Machine-learning estimates for known or invented materials

compound & symmetry & case & method & remark & result \\
\hline
Li2Mn2Cr2MoO9 & Imma, #74 & - & ML-r2SCAN+U & without LO-TO splitting & highest-frequency Γ mode without LO–TO splitting 724 1/cm \\
In0.375Al0.125Ga0.5P/Ga0.25Al0.75As on a (001) GaAs substrate & - & - & ML-HSE06 + SOC & this method failed a lab check & CBO (Al0.75Ga0.25As relative to In0.375Al0.125Ga0.5P) -0.04 eV \\
Na2PdIn2O6 & C2/m, #12 & N replacing O & ML-r2SCAN with HSE06 band edges & further charges may be stable & E(0/−1) - E_VBM 2.31 eV \\
Al2S3 & C2221, #20 & (100) surface & ML-r2SCAN & - & ionization potential (IP) 6.61 eV \\
amorphous SiO2/HfO2 with a mixed-oxide dipole layer (75% Sr, 25% Ho) & - & - & ML-r2SCAN & a learned potential made the glass; this method failed a lab check; the HfO2 is largely crystalline & Vth change -0.992 V \\
RbSb2 & C2/m, #12 & W replacing Sb & ML-r2SCAN+rVV10 with HSE06 band edges & further charges may be stable & E(0/−1) - E_VBM 0.64 eV \\
Mg2Ge3O8 & C2/m & Li on Mg's site & ML-DD-RSH-CAM & further charges may be stable & E(+1/0) - E_VBM 1.32 eV \\
MnSiTe & P4/nmm & - & ML-r2SCAN & - & intrinsic resistivity at 300 K 52 μΩ-cm \\
a-Ba2P2O7 deposited on Ge & - & - & ML-r2SCAN with hybrid band edges & a learned potential made the glass; this method failed a lab check & ΔEc (Ba2P2O7 minus Ge) 3.52 eV \\
Na3MnRh3S8 & R-3m, #166 & S vacancy defect, in the growth that favours it most & ML-r2SCAN with HSE06 band edges & further charges may be stable & formation energy for EF in the middle of the band gap 1.44 eV \\
Hg5TeS3O & R3m, #160 & - & ML-r2SCAN+rVV10 & - & K0 55 GPa \\
MnIr(112) [P4/mmm]/BaF2(111) [Fm-3m] interface & - & - & ML-r2SCAN+rVV10 with HSE06 band edges & this method failed a lab check & electron Schottky barrier 2.82 eV \\
largely disordered LaTc on amorphous ZrO2 & - & - & ML-r2SCAN & a learned potential made the glass & work of separation with slabs frozen at the interface geometry 3.99 J m⁻² \\
AlGa7Te8Cl7 & P-1, #2 & Cl vacancy defect & ML-DD-RSH-CAM & further charges may be stable & E(+1/0) - E_VBM 1.71 eV \\
CsBa2AcTiF10 & Pna21, #33 & - & ML-r2SCAN & - & predicted E_gap 1.15 eV \\
CaBi2TiO6 & I-4 & - & ML-r2SCAN & - & effective mass of electrons 0.97 m_0 \\
LiAc3GeTe3 & I4132, #214 & - & ML-r2SCAN+rVV10 & - & K0 42.6 GPa \\
Cd0.375Zn0.625Se/AlAs on a (001) Zn0.9375Cd0.0625S substrate & - & - & ML-HSE06 + SOC & this method failed a lab check & CBO (AlAs relative to Zn0.625Cd0.375Se) 0.16 eV \\
a-Lu2Zn2O5 deposited on GaN & - & - & ML-r2SCAN with hybrid band edges & a learned potential made the glass; this method failed a lab check & ΔEc (Lu2Zn2O5 minus GaN) 0.31 eV \\
Ru7B3(0001) [P63mc]/Bi2Te3(0001) [R-3m] interface & - & - & ML-r2SCAN+rVV10 with HSE06 band edges & this method failed a lab check & electron Schottky barrier -0.58 eV \\
amorphous Si40Y34Al15Ta11 oxynitride with 36% N & - & - & ML-r2SCAN & a learned potential made the glass & predicted electronic gap counting tail states 3.10 eV \\
BeMnO2 & Pnma, #62 & - & ML-HSE06 & - & high-frequency dielectric constant 3.64 \\
TiRuIn & Pnma, #62 & (101) surface & an ML model of the study of adsorption in HSE06 (starting from r2SCAN's structures) & - & Ead of F using HSE06 -1.64 eV \\
PuVInCu4S7 & P1, #1 & - & ML-HSE06 & - & predicted E_gap 1.16 eV \\
CsCa5Cu2HF14 & P3m1, #156 & at 300 K & ML-r2SCAN & - & lattice thermal conductivity κl in the absence of isotopic disorder 1.41 W/(m K) \\
AgInSb & F-43m, #216 & (110) surface & ML-r2SCAN & - & adsorption energy E_ads of H at the r2SCAN level 0.20 eV \\
CaTe(100) [Fm-3m] with a Zn2SnO4(100) [Imma] [spinel (110)] overlayer & - & - & ML-r2SCAN+rVV10 with HSE06 band edges & - & VBO (Zn2SnO4 relative to CaTe) -2.44 eV \\
Y8P3AsS4 & R-3m, #166 & - & ML-r2SCAN & - & Drude plasma energy ħΩ_p 4.73 eV \\
melt-quenched amorphous copper-barium-silicon (69 at.% Cu, 12 at.% Ba and 19 at.% Si) & - & - & ML-r2SCAN & a learned potential made the glass & formation energy per atom -0.05 eV per atom \\
glassy germanium-oxygen (18 at.% Ge and 82 at.% O) & - & - & ML-r2SCAN+rVV10 & a learned potential made the glass & mass density 3.61 g/cm^3 \\
BaHf0.5Sn0.5O3/Ca0.5Pb0.5HfO3 on YInO3(001) & - & - & an ML model of a dielectric-dependent hybrid + SOC & this method failed a lab check & CBO (Ca0.5Pb0.5HfO3 relative to BaHf0.5Sn0.5O3) -0.80 eV \\
Sn2V3N6 & P63/mcm, #193 & neutral N vacancy defect, N-rich & ML-r2SCAN & - & E_f 0.95 eV \\